At the ML-r2SCAN meta-GGA level, La2CrPd3Al4 (Imm2, orthorhombic) shows a volume per atom of 20.1 A^3/atom.